Machine-learning estimates, not calculations

{"formula": "F-43m AlSb(110) on Fm-3m NaF(100)", "xc": "ML-predicted r²SCAN+rVV10", "ideal work of separation [J/m2]": 0.24}
{"formula": "P6/mmm ZrB2(11-20) on Pm-3m HoTl(110)", "xc": "ML-predicted r²SCAN+rVV10", "ideal work of separation [J/m2]": 2.88}
{"formula": "Ra(110) on Ti₂GaN(0001)", "xc": "ML-predicted r²SCAN+rVV10", "ideal work of separation [J/m2]": 1.55}
{"formula": "Y₂C₃(100) on Pt(100)", "xc": "ML-predicted r²SCAN+rVV10", "ideal work of separation [J/m2]": 4.01}
{"formula": "I41/amd Sn(100) on Cmcm ZrSi2(021)", "xc": "ML-predicted r²SCAN+rVV10", "ideal work of separation [J/m2]": 1.35}
{"formula": "LaRh(010) on ScNi₂(111)", "xc": "ML-predicted r²SCAN+rVV10", "ideal work of separation [J/m2]": 2.7}
{"formula": "CrSi₂(10-10) on cubic ZrO₂(110)", "xc": "ML-predicted r²SCAN+rVV10", "ideal work of separation [J/m2]": 1.99}
{"formula": "Bi(0001) on BaZnO₂(10-10)", "xc": "ML-predicted r²SCAN+rVV10", "remark": "this method failed a lab check: work of separation", "ideal work of separation [J/m2]": 0.47}
{"formula": "Ti₅Te₄(110) on SrMg₂N₂(0001)", "xc": "ML-predicted r²SCAN+rVV10", "remark": "this method failed a lab check: work of separation", "ideal work of separation [J/m2]": 0.78}
{"formula": "Fd-3m NdMg2(110) on Cmcm CsCuO(100)", "xc": "ML-predicted r²SCAN+rVV10", "remark": "this method failed a lab check: work of separation", "ideal work of separation [J/m2]": 1.03}
{"formula": "P41212 Ti5Si4(100) on Fd-3m Ge(111)", "xc": "ML-predicted r²SCAN+rVV10", "remark": "this method failed a lab check: work of separation", "ideal work of separation [J/m2]": 2.59}
{"formula": "HfIr₃(111) on Mg₂V₂O₇(001)", "xc": "ML-predicted r²SCAN+rVV10", "remark": "this method failed a lab check: work of separation", "ideal work of separation [J/m2]": 1.48}
{"formula": "Pm-3m NdZn(100) on Pm-3m TbHg(110)", "xc": "ML-predicted r²SCAN+rVV10", "ideal work of separation [J/m2]": 2.5}
{"formula": "Mo₂N(101) on PtGe₂(110)", "xc": "ML-predicted r²SCAN+rVV10", "ideal work of separation [J/m2]": 3.85}
{"formula": "Hf₂Ge(112) on MgB₉N(0001)", "xc": "ML-predicted r²SCAN+rVV10", "remark": "this method failed a lab check: work of separation", "ideal work of separation [J/m2]": 3.93}
{"formula": "P-421m BaS3(001) on R-3m KHoS2(0001)", "xc": "ML-predicted r²SCAN+rVV10", "ideal work of separation [J/m2]": 0.31}
{"formula": "Pa(101) on PaOBr₃(10-1)", "xc": "ML-predicted r²SCAN+rVV10", "remark": "this method failed a lab check: work of separation", "ideal work of separation [J/m2]": 0.91}
{"formula": "MgAg(100) on Ca₃GeO(121)", "xc": "ML-predicted r²SCAN+rVV10", "remark": "this method failed a lab check: work of separation", "ideal work of separation [J/m2]": 1.36}
{"formula": "film of Mo(110) on GaPO₄(01−12) (berlinite structure)", "xc": "ML-predicted r²SCAN+rVV10", "remark": "this method failed a lab check: a work of adhesion's change between two substrates", "ideal work of separation [J/m2]": 1.77}
{"formula": "Cmce Ga(001) on Fm-3m NiSi2(110)", "xc": "ML-predicted r²SCAN+rVV10", "ideal work of separation [J/m2]": 1.52}
{"formula": "NdGa₂(10-11) on Ir(111)", "xc": "ML-predicted r²SCAN+rVV10", "ideal work of separation [J/m2]": 3.96}
{"formula": "P63/mmc PdTe(10-10) on Pnnm Ti2Se(010)", "xc": "ML-predicted r²SCAN+rVV10", "ideal work of separation [J/m2]": 2.2}
{"formula": "Pmmn RuB2(100) on P63mc CdS(10-10)", "xc": "ML-predicted r²SCAN+rVV10", "remark": "this method failed a lab check: work of separation", "ideal work of separation [J/m2]": 1.42}
{"formula": "Os(10-11) on Hf₃Ge₂(110)", "xc": "ML-predicted r²SCAN+rVV10", "ideal work of separation [J/m2]": 5.72}